Neural-network predictions.

Calculations on KAgSnS3 [Cmcm] with ML-r2SCAN+rVV10 yield a density of 4.2 g/cm³.

Calculations on Ba2 Ga3 Ge13 N4 Ni6 [Amm2, no. 38] with ML-r²SCAN yield a rms Fermi velocity of 3.8 ×10⁵ m/s.

Calculations on B1 N4 P1 Ti1 [P2₁, no. 4] with ML-r²SCAN yield a largest harvesting figure of 4.5 GPa.

With ML-r2SCAN+U and HSE06, we obtain for Ag1 Al1 Ca1 F6 [P-31c, no. 163] a highest polar longitudinal frequency of 665 cm-1.

With ML-r²SCAN, we obtain for La3YBeS7 [P63] a hole mass (along c) of 0.5 m_e.

With ML-r2SCAN+rVV10, we obtain for a hexagonal BaAg₅(0001)/hexagonal Ta₅N₆(0001) stack a contact potential of 0.1 eV.

Calculations on Ag3 Ir2 Rh2 Sc1 Zr1 [C2/m, no. 12] with ML-r²SCAN yield a permittivity at 633 nm (ε1) of -1.

Calculations on Ir4 Sr3 Zn2 [C2/m, no. 12] with ML-r²SCAN yield a resistivity times mean free path along best axis of 17 ×10⁻¹⁶ Ω m².